According to ML-r2SCAN with hybrid band edges, In0.6Ga0.4O1.5 on monolayer MoTe2 (remark: a learned potential made the glass; this method failed a lab check) has an electron injection barrier of -1.05 eV.
According to ML-HSE, AlAsO4 (space group I4_1/a) has an ε∞ of 3.18.
According to ML-r2SCAN with HSE06's shift, non-crystalline titanium lutetium oxide (Lu/(Ti+Lu) = 0.18) (remark: a learned potential made the glass; this method failed a lab check) has an estimated optical band gap (Tauc) of 4.11 eV.
At the ML-r²SCAN level, the VB–AlP (110) interface shows an interface energy E_int of 2.17 J/m^2.
At the ML-r2SCAN with hybrid band edges level, Si0.9P0.1O2.05 on 4H-SiC (remark: a learned potential made the glass; this method failed a lab check) shows an electron injection barrier of 3.33 eV.
At the ML-r²SCAN level, non-crystalline InGeHfOx (In:Ge:Hf = 48:33:19) (remark: a learned potential made the glass) shows a static dielectric constant of 14.0.
According to ML-r²SCAN, non-crystalline TiScGeZrOx (Ti:Sc:Ge:Zr = 54:27:10:9) (remark: a learned potential made the glass) has a static dielectric constant of 23.5.
At the ML-r²SCAN level, the (211) surface of La6FePd2 (space group P21/c) shows a γ_surf of 0.76 J/m^2.
At the ML-r²SCAN level, BaPoMoO2F8(001) surface (space group P1) (from the bulk band edges) shows an E_vac − E_VBM of 9.09 eV.
According to ML-r2SCAN+rVV10 with HSE06 band edges, Pm-3m K3OI (110) on a P-1 HfZrO4 (001) [baddeleyite (001)] substrate has a valence band discontinuity ΔEv (positive if higher in K3OI) of 4.31 eV.
According to ML-r²SCAN, HfZr12TiInHg (space group P4/mmm) has a formation energy of -0.08 eV/atom.
At the ML-r2SCAN with hybrid band edges level, amorphous Ta0.9In0.1O2.4 on 4H-SiC (remark: a learned potential made the glass; this method failed a lab check) shows an electron injection barrier of 0.28 eV.
At the ML-r²SCAN level, Ba4MgIn2P3 (space group P-4m2) shows an incompressibility of 33.9 GPa.
According to ML-r²SCAN, Ni3Zn2Ga (space group P-3m1) has a formation energy of -0.30 eV/atom.
According to an ML model of the study of adsorption in HSE06 (starting from r2SCAN's structures), Ga17Sn24(100) surface (space group P1) has a HSE06-calculated chlorine adsorption energy ΔE_Cl of -0.78 eV.
At the ML-r²SCAN level, amorphous Al65Ca28Mo7 (remark: a learned potential made the glass) shows a formation energy per atom of -0.08 eV/atom.
At the ML model of a learned potential level, non-crystalline Si-Sc-O-N (cation ratio Si:Sc = 58:42, N/(N+O) = 0.08) shows a ρ of 2.89 g/cm³.
According to ML-r²SCAN, CuGe2P3(100) surface (space group Imm2) has a workfunction of 5.13 eV.
At the ML-r²SCAN level, non-crystalline silicon lanthanum aluminum oxide (La/(Si+La+Al) = 0.12, Al/(Si+La+Al) = 0.08) (remark: a learned potential made the glass) shows a formation energy per atom of -3.03 eV/atom.
At the ML-r²SCAN level, a neutral missing Se atom in Sn2SiSe4 (space group Pnma) (μ_Se at the Se-rich limit) shows an energy of formation of 1.94 eV.
According to ML-HSE06 with spin–orbit coupling, In0.9375Ga0.0625As/In0.625Al0.375As0.875P0.125 on Zn0.125Cd0.875Se(001) (remark: this method failed a lab check) has a conduction band discontinuity ΔEc (positive if higher in In0.625Al0.375As0.875P0.125) of 0.54 eV.
At the ML-r²SCAN level, Hf/B site exchange in Hf9Np2B3N19 (space group Cmmm) (charge: 0) shows a close anti-site pair energy of 2.32 eV.
According to ML-r²SCAN, K2Mg(H2P2O7)2·2H2O (space group P-1) (remark: without LO-TO splitting) has a maximum zone-center phonon frequency (no LO-TO splitting) of 3484 cm⁻¹.
At the ML model of a dielectric-dependent hybrid with spin–orbit coupling level, the β-Al0.25In0.25Ga1.5O3/β-Al0.5In0.5GaO3 interface, pseudomorphic on β-In0.25Ga1.75O3(010) (remark: this method failed a lab check) shows a valence band discontinuity ΔEv (positive if higher in β-Al0.25In0.25Ga1.5O3) of -0.17 eV.